Surrogate-model predictions

## Pd5B2(201) [C2/c] on C(0001) [P63/mmc]
ML-predicted r2SCAN+rVV10 results
work of separation: 0.7 J/m²

## Ta3B2(110) [P4/mbm] on RuTe2(111) [Pa-3]
ML-predicted r2SCAN+rVV10 results
remark: this method failed a lab check: work of separation
work of separation: 3.1 J/m²

## PrHg(111) [Pm-3m] on SrF2(111) [Fm-3m]
ML-predicted r2SCAN+rVV10 results
remark: this method failed a lab check: work of separation
work of separation: 0.6 J/m²

## ZnCr2O4(100) [Fd-3m] on BaHCl(101) [P4/nmm]
ML-predicted r2SCAN+rVV10 results
work of separation: 1.4 J/m²

## Pm-3m TmTl(110) on Pm-3m Sr3SnO(110)
ML-predicted r2SCAN+rVV10 results
work of separation: 1.2 J/m²

## Fm-3m DyH2(111) on 6H SiC(0001)B
ML-predicted r2SCAN+rVV10 results
remark: this method failed a lab check: work of separation
work of separation: 3.3 J/m²

## Ba(110) bonded to Ti2N(110)
ML-predicted r2SCAN+rVV10 results
remark: this method has passed no lab check, and failed one on pairs that react
work of separation: 1.7 J/m²

## Ni2In3(10-10) [P-3m1] on Mo2N(001) [I41/amd]
ML-predicted r2SCAN+rVV10 results
work of separation: 2.5 J/m²

## Fm-3m CeO2(110) on Cc Cu2GeS3(010)
ML-predicted r2SCAN+rVV10 results
work of separation: 1.4 J/m²

## FeNi3(110) [Pm-3m] on V3Ge(110) [Pm-3n]
ML-predicted r2SCAN+rVV10 results
work of separation: 5.3 J/m²

## Ta(110) [Im-3m] on Sr4P2O(101) [I4/mmm]
ML-predicted r2SCAN+rVV10 results
remark: this method failed a lab check: work of separation
work of separation: 1.8 J/m²

## TiAl(101) bonded to ScPO4(100)
ML-predicted r2SCAN+rVV10 results
remark: this method failed a lab check: a work of adhesion's change between two substrates
work of separation: 0.9 J/m²